ScHf4C4 (space group I4/m), neutral C vacancy, C-rich by ML-r²SCAN => ΔE_f 2.37 eV